## orthorhombic Dy2Hg3Si5 in No. 72
ML-DFT-r2SCAN results
single-crystal elastic constant C66: 35.8 GPa